These calculated values have been blurred a little, so none is exact

Q: What does approximate r2SCAN give for the interstitial C atom with charge -2 in garnet Y3Al5O12?
A: The diffusion barrier (in all three dimensions) is 1.17 eV.

Q: What does approximate HSE06 give for the interstitial In atom carrying total charge +1 in θ-Al2O3?
A: The migration barrier (along [0 1 0]) is 1.03 eV.

Task: estimate the approximate HSE06 result for Zr migration by the interstitial mechanism in InGaAs2 [P-4m2] (ordered zinc-blende, charge +2).
Answer: long-range migration barrier (within the (0 0 1) plane) 1.34 eV

Task: estimate the approximate r2SCAN result for germanium hopping via vacancies in Ni [Fm-3m] (fcc, on Ni's site, paired with a vacancy of Ni).
Answer: migration barrier (in all three dimensions) 1.26 eV

Q: What does approximate r2SCAN give for interstitial vanadium diffusion in aluminium nitride (doubly positive, unpaired electrons: 3) (remark: r2SCAN's barrier changed by +0.47 eV from the smaller supercell to the larger, so it may not be converged in the cell's size)?
A: The 2D migration barrier in the (0 0 1) plane is 2.36 eV.

Q: What does approximate r2SCAN give for Pd migration by the vacancy mechanism in TaN [P-6m2] (WC-type, on Ta's site, paired with a vacancy of Ta)?
A: The migration barrier (within the (0 0 1) plane) is 2.56 eV.

Task: estimate the approximate r2SCAN result for mobile interstitial Pd in the +2 charge state in In2O3 (bixbyite, unpaired electrons: 2) (remark: The lowest form's or the saddle's largest moves, in the smaller cell and then in HSE06, add up to over 0.8 Å, so HSE06's value is less sure; If the spin changes on the way, to 0 unpaired electrons, the barrier in r2SCAN could be as low as 1.35 eV; If the spin changes on the way, to 0 unpaired electrons, the barrier in HSE06 could be as low as 1.25 eV).
Answer: energy barrier for diffusion (excluding formation) (in all three dimensions) 2.07 eV

Q: What does approximate r2SCAN give for the -1 state of Bi_Si bound to a nearest-neighbour Si vacancy in SiC (3C, unpaired electrons: 2) (remark: The final single points moved r2SCAN's barrier by +0.19 eV, so it depends on the k-points, or on which electronic state a run finds; At the lowest form or the saddle a carrier is only weakly bound, and spreads over much of the supercell; In HSE06 the form with 0 unpaired electrons is 0.09 eV lower, and its own barrier is 4.93 eV)?
A: The activation energy for migration (in all three dimensions) is 4.41 eV.

Task: estimate the approximate r2SCAN result for mobile interstitial Si, q = +4 in LiTaO3 [R3c] (rhombohedral).
Answer: long-range migration barrier (in all three dimensions) 3.05 eV

Q: What does approximate HSE06 give for interstitial Al with charge +1 in Si3N4 [P63/m] (β-phase)?
A: The activation energy for migration (along [0 0 1]) is 0.53 eV.

Task: estimate the approximate r2SCAN result for mobile interstitial Sn in charge state +4 in YOF [R-3m] (rhombohedral) (remark: The r2SCAN search in the smaller supercell gave a path whose top lies 0.7 eV above this path's highest saddle in that same cell; In r2SCAN a form with the displaced host atom further from the guest, or the host further rearranged, lies up to 0.1 eV below the lowest compact form; In r2SCAN the search met a form with two or more host atoms on other elements' sites, 3.7 eV under the path's top; The r2SCAN search in 96 sites also met a path whose top is at only about 2.3 eV; The lowest form's or the saddle's largest moves, in the smaller cell and then in HSE06, add up to over 0.8 Å, so HSE06's value is less sure).
Answer: hopping barrier for long-range diffusion (within the (0 0 1) plane) 3.16 eV

Q: What does approximate r2SCAN give for Ge_Ti–V_Ti pair in Ti (hcp)?
A: The activation energy for migration (within the (0 0 1) plane) is 1.28 eV.

Task: estimate the approximate r2SCAN result for Sb_int with charge +3 in ZnSe [F-43m] (zinc-blende).
Answer: migration enthalpy (in all three dimensions) 0.06 eV

Task: estimate the approximate r2SCAN result for interstitial gallium diffusion in Ge [Fd-3m] (diamond-cubic, charge +1).
Answer: energy barrier for diffusion (excluding formation) (in all three dimensions) 0.43 eV

Task: estimate the approximate HSE06 result for mobile interstitial W [+2] in GeO2 (α-quartz) (remark: r2SCAN's barrier changed by +0.51 eV from the smaller supercell to the larger, so it may not be converged in the cell's size; In r2SCAN a form with the displaced host atom further from the guest, or the host further rearranged, lies up to 0.1 eV below the lowest compact form).
Answer: diffusion barrier (along [0 0 1]) 1.46 eV

Q: What does approximate r2SCAN give for Co_int^+3 in SnO2 (rutile) (remark: At the highest saddle the closed shell isn't the lowest electronic state; If the spin changes on the way, to 2 unpaired electrons, the barrier in r2SCAN could be as low as 1.11 eV; If the spin changes on the way, to 2 unpaired electrons, the barrier in HSE06 could be as low as 0.92 eV; If the spin changes on the way, to 4 unpaired electrons, the barrier in r2SCAN in the smaller cell could be as low as 1.18 eV)?
A: The migration enthalpy (along [0 0 1]) is 2.58 eV.

Task: estimate the approximate r2SCAN result for the +1 state of As on interstitial sites in zinc-blende ZnTe.
Answer: migration energy (in all three dimensions) 0.68 eV

Q: What does approximate r2SCAN give for Ga_int carrying total charge +1 in orthorhombic YF3?
A: The energy barrier for diffusion (excluding formation) (along [0 1 0]) is 0.67 eV.

Task: estimate the approximate r2SCAN result for B in interstitial configuration in Ta (bcc).
Answer: activation energy for migration (in all three dimensions) 1.54 eV

Task: estimate the approximate r2SCAN result for Au(Ni) diffusing via V(Ni) in NiSi2 [Fm-3m] (fluorite-type) (remark: In r2SCAN the search met a form with two or more host atoms on other elements' sites, 3.1 eV under the path's top).
Answer: kinetic barrier to long-range diffusion (in all three dimensions) 3.48 eV

Q: What does approximate r2SCAN give for Ti substituting Ga and migrating via a Ga vacancy with charge -2 in GaAs (zinc-blende)?
A: The migration barrier (in all three dimensions) is 1.81 eV.

Q: What does approximate r2SCAN give for the Co interstitial, q = +1 in SiGe, ordered as zinc blende (the real alloy is random) (unpaired electrons: 2)?
A: The diffusion barrier (in all three dimensions) is 0.89 eV.

Q: What does approximate r2SCAN give for the -1 state of diffusing As interstitials in Sc2O3 [Ia-3] (bixbyite)?
A: The long-range migration barrier (in all three dimensions) is 1.51 eV.

Q: What does approximate HSE06 give for mobile interstitial Ag in charge state +1 in HfSiO4 [I41/amd] (zircon-type)?
A: The migration barrier (along [0 0 1]) is 0.49 eV.

Q: What does approximate r2SCAN give for C(i) in the -2 charge state in monoclinic HfO2?
A: The activation energy for migration (within the (1 0 0) plane) is 1.67 eV.

Task: estimate the approximate r2SCAN result for interstitially diffusing Li in charge state +1 in WSe2 [P63/mmc] (bulk 2H).
Answer: activation energy for migration (within the (0 0 1) plane) 0.68 eV

Q: What does approximate r2SCAN give for Zr in interstitial configuration in the +2 charge state in bulk 2H-MoS2 (unpaired electrons: 2) (remark: r2SCAN's barrier changed by -0.22 eV from the smaller supercell to the larger, so it may not be converged in the cell's size; The lowest form's or the saddle's largest moves, in the smaller cell and then in HSE06, add up to over 0.8 Å, so HSE06's value is less sure)?
A: The diffusion barrier (within the (0 0 1) plane) is 0.46 eV.

Q: What does approximate r2SCAN give for diffusing O interstitials, q = 0 in InP (zinc-blende)?
A: The activation energy for migration (in all three dimensions) is 1.89 eV.

Q: What does approximate HSE06 give for Ru migration by the interstitial mechanism in BeO [P63mc] (wurtzite, charge +2)?
A: The energy barrier for diffusion (excluding formation) (in all three dimensions) is 3.71 eV.

Task: estimate the approximate HSE06 result for mobile interstitial Br [-1] in ZnO [P63mc] (wurtzite).
Answer: long-range migration barrier (in all three dimensions) 0.67 eV

Q: What does approximate HSE06 give for Al_Ga + V_Ga complex in the -3 charge state in GaP (zinc-blende)?
A: The energy barrier for diffusion (excluding formation) (in all three dimensions) is 2.23 eV.

Task: estimate the approximate HSE06 result for As interstitial carrying total charge -1 in rock-salt MgO.
Answer: hopping barrier for long-range diffusion (in all three dimensions) 0.9 eV